Estimates for ideal, clean interfaces

Task: estimate the ML-predicted r2SCAN+rVV10 result for L12 NbRh3(110)/hexagonal LiO(0001) (remark: this method failed a lab check: work of separation).
Answer: work of separation 4.73 J/m2

Q: What does ML-predicted r2SCAN+rVV10 give for orthorhombic Cr3C2(100)/rock-salt NdTe(100)?
A: The work of separation is 2.29 J/m2.

Task: estimate the ML-predicted r2SCAN+rVV10 result for hexagonal Co(0001)/monoclinic Ba2ZnO3(001) (remark: this method failed a lab check: work of separation).
Answer: work of separation 1.15 J/m2

Q: What does ML-predicted r2SCAN+rVV10 give for cubic ZrO2(111)/rhombohedral RbHoS2(0001)?
A: The work of separation is 0.19 J/m2.

Task: estimate the ML-predicted r2SCAN+rVV10 result for orthorhombic Ni2Ge(001)/cubic InAs(110) (remark: this method failed a lab check: work of separation).
Answer: work of separation 2.13 J/m2

Q: What does ML-predicted r2SCAN+rVV10 give for trigonal Li2CeN2(0001)/hexagonal GaN(0001)B?
A: The work of separation is 2.43 J/m2.

Q: What does ML-predicted r2SCAN+rVV10 give for rhombohedral LaAlO3(11-20)/monoclinic Cu2SiS3(010)?
A: The work of separation is 1.43 J/m2.

Task: estimate the ML-predicted r2SCAN+rVV10 result for I4/mcm Nb5Si3(110) on Fm-3m PbSe(110) (remark: this method failed a lab check: work of separation).
Answer: work of separation 2.27 J/m2

Q: What does ML-predicted r2SCAN+rVV10 give for hexagonal Ta3AlC2(0001)/orthorhombic LaRh(001)?
A: The work of separation is 3.26 J/m2.

Q: What does ML-predicted r2SCAN+rVV10 give for bcc W(110)/tetragonal ZrO2(100) (remark: this method failed a lab check: work of separation)?
A: The work of separation is 2.02 J/m2.

Task: estimate the ML-predicted r2SCAN+rVV10 result for tetragonal HfH2(101)/hexagonal Ru2B3(10-11).
Answer: work of separation 3.63 J/m2

Task: estimate the ML-predicted r2SCAN+rVV10 result for orthorhombic Nb5B6(010)/trigonal La2O3(0001) (remark: this method failed a lab check: work of separation).
Answer: work of separation 2.23 J/m2

Q: What does ML-predicted r2SCAN+rVV10 give for B2 TbMg(111)/tetragonal Mn3Ga(001)?
A: The work of separation is 2.39 J/m2.

Q: What does ML-predicted r2SCAN+rVV10 give for Fm-3m ZrC(100) on Fm-3m RbCl(100) (remark: this method failed a lab check: work of separation)?
A: The work of separation is 0.44 J/m2.

Task: estimate the ML-predicted r2SCAN+rVV10 result for hexagonal MoN(10-10)/tetragonal ThOSe(001) (remark: this method failed a lab check: work of separation).
Answer: work of separation 0.77 J/m2

Task: estimate the ML-predicted r2SCAN+rVV10 result for bcc W(100)/hexagonal AuSn(10-11).
Answer: work of separation 3.76 J/m2

Task: estimate the ML-predicted r2SCAN+rVV10 result for orthorhombic YGe3(001)/rhombohedral RbTmS2(0001) (remark: this method failed a lab check: work of separation).
Answer: work of separation 0.29 J/m2

Q: What does ML-predicted r2SCAN+rVV10 give for monoclinic NbTe2(10-1)/scheelite CaWO4(001) (remark: this method failed a lab check: work of separation)?
A: The work of separation is 0.28 J/m2.

Q: What does ML-predicted r2SCAN+rVV10 give for cubic FeRh(110)/rhombohedral B6As(10-11) (remark: this method failed a lab check: work of separation)?
A: The work of separation is 3.99 J/m2.

Q: What does ML-predicted r2SCAN+rVV10 give for I4/mmm SrGa4(112) on F-43m YNiSb(110) (remark: this method failed a lab check: work of separation)?
A: The work of separation is 1.64 J/m2.

Q: What does ML-predicted r2SCAN+rVV10 give for rhombohedral MoS2(0001)/TiO2(112) [I4_1/amd]?
A: The work of separation is 0.28 J/m2.

Q: What does ML-predicted r2SCAN+rVV10 give for W(110) on HfSi2(101) (C49 structure) (remark: this method has passed no lab check, and failed one on pairs that react)?
A: The work of separation is 3.95 J/m2.

Task: estimate the ML-predicted r2SCAN+rVV10 result for trigonal Ti2O(01-11)/tetragonal MoO2(101).
Answer: work of separation 3.24 J/m2

Q: What does ML-predicted r2SCAN+rVV10 give for marcasite-type NiSb2(010)/α-BaCu2S2(100) (remark: this method failed a lab check: work of separation)?
A: The work of separation is 1.39 J/m2.

Task: estimate the ML-predicted r2SCAN+rVV10 result for Im-3m Fe(100) on R-3 CaSnO3(10-14) (remark: this method failed a lab check: work of separation).
Answer: work of separation 1.83 J/m2

Task: estimate the ML-predicted r2SCAN+rVV10 result for antiperovskite Ti3InN(100)/orthorhombic AlGaN2(100) [wurtzite (11-20)] (remark: this method failed a lab check: work of separation).
Answer: work of separation 2.51 J/m2

Task: estimate the ML-predicted r2SCAN+rVV10 result for tetragonal Ca2ZnN2(001)/rhombohedral BaSnF6(10-10).
Answer: work of separation 0.79 J/m2

Task: estimate the ML-predicted r2SCAN+rVV10 result for rhombohedral Bi(01-12)/tetragonal PdS(110) (remark: this method failed a lab check: work of separation).
Answer: work of separation 0.96 J/m2

Task: estimate the ML-predicted r2SCAN+rVV10 result for fcc Rh(110)/orthorhombic CuSbS2(001) (remark: this method failed a lab check: work of separation).
Answer: work of separation 2.64 J/m2

Task: estimate the ML-predicted r2SCAN+rVV10 result for hexagonal WC(10-11)/tetragonal Hf3Ge2(110).
Answer: work of separation 4.11 J/m2

Q: What does ML-predicted r2SCAN+rVV10 give for cubic LaSn3(100)/fcc Ni(111)?
A: The work of separation is 2.92 J/m2.

Q: What does ML-predicted r2SCAN+rVV10 give for tetragonal CuAu(110)/orthorhombic antiperovskite Sr3SiO(100) (remark: this method failed a lab check: work of separation)?
A: The work of separation is 1.69 J/m2.